Source of all values: a machine-learned model estimating the named method's output, not calculations or measurements. Some random noise has been added.

The ML-r²SCAN value of the relaxed separation work (lower of the values for leaving the impurity on the film or on the substrate) for Ag(111) in contact with C40-type VSi$_{2}$(11-21) across an interface containing sulfur at a coverage of 1/4 ML (remark: not checked against measurements) is 0.3 J/m^2.
Based on ML-r²SCAN+rVV10, the relaxed work of separation (cost per unit area of detaching the film, with the impurity on the more favourable face) for γ-LiAlO2-type LiAlO$_{2}$(100) coated with Ru(0001), with hydrogen at 13.5 atoms per nm² at the boundary (remark: this method failed a lab check: a work of adhesion's change between two substrates) is estimated at 0.6 J/m^2.
If ML-r²SCAN+rVV10 is used for the TiN(001)/ilmenite-type ZnTiO$_{3}$(10-14) stack with 4.4e14 atoms/cm² of sulfur between the layers (remark: this method failed a lab check: a work of adhesion's change between two substrates), the resulting relaxed work of separation (impurity left on the energetically preferred surface) is 0.3 J/m^2.
According to ML-r²SCAN, the relaxed interfacial work of separation for Ta(110) bonded to rock salt-type NaCl(001) with 0.45 ML of chlorine in between (remark: not checked against measurements) equals about 0.1 J/m^2.
When the Sn(100)/B-terminated aluminium diboride-type ZrB$_{2}$(0001) interface after the addition of 10.6 atoms of hydrogen per square nanometre (remark: this method has passed no lab check, and failed one on pairs that react) is treated with ML-r²SCAN+rVV10, the relaxed work of separation is about 0.8 J/m^2.
For the relaxed work of separation for the Au(001)/scheelite-type LiYF$_{4}$(112) stack with 9.9e14 carbon atoms per square centimetre between the layers (remark: not checked against measurements), the ML-r²SCAN value is about 0.1 J/m^2.
For the Sr(001)/BaO-terminated cubic perovskite-type BaZrO$_{3}$(001) interface with 0.94 ML of carbon (remark: this method failed a lab check: a work of adhesion's change between two substrates), ML-r²SCAN+rVV10 gives the relaxed work of separation (impurity left on the energetically preferred surface) as 0.3 J/m^2.
System: Rh(111) on wurtzite-type ZnO(10-10) with phosphorus impurities at 1.1e15 cm⁻² trapped beneath the film (remark: not checked against measurements); functional: ML-r²SCAN; work of adhesion (energy per area to part the interface into relaxed surfaces, leaving the impurity where the energy is lower): 0.5 J/m^2.
Note that the ML-r²SCAN impurity-modified work of separation for the interface between Sb(0001) and monazite-type LaPO$_{4}$(010) containing 9.3e14 atoms/cm² of chlorine (remark: not checked against measurements) is 0.0 J/m^2.
For the relaxed separation work of the CuZn(110)/rock salt-type MgO(110) junction incorporating fluorine at a dose of 8.0e14 cm^-2 (remark: this method failed a lab check: a work of adhesion's change between two substrates), ML-r²SCAN+rVV10 yields about 2.75 J/m^2.
In ML-r²SCAN+rVV10, the work of separation associated with Mg-terminated cubic perovskite-type KMgF$_{3}$(001) covered first with 8.9e14 oxygen atoms per square centimetre and then with Al(001) (remark: this method failed a lab check: a work of adhesion's change between two substrates) is 1.0 J/m^2.
What does ML-r²SCAN give for the relaxed work of separation (impurity left on the energetically preferred surface) of the Sn(100)/fluorite-type CeO$_{2}$(111) boundary decorated with boron at a coverage of 1.00 ML (remark: not checked against measurements)? 0.4 J/m^2.
For a system consisting of Al(111) bonded to wurtzite-type AlN(10-10) with sulfur at 0.89 monolayer coverage in between (remark: this method failed its lab check), the ML-r²SCAN+rVV10 relaxed work of adhesion is about 1.30 J/m^2.
Based on ML-r²SCAN+rVV10, the relaxed separation energy per unit area for the Os(0001)/delafossite-type PdCoO$_{2}$(01-12) stack with manganese at a coverage of 0.33 ML between the layers (remark: this method has passed no lab check, and failed one on pairs that react) is estimated at 2.4 J/m^2.
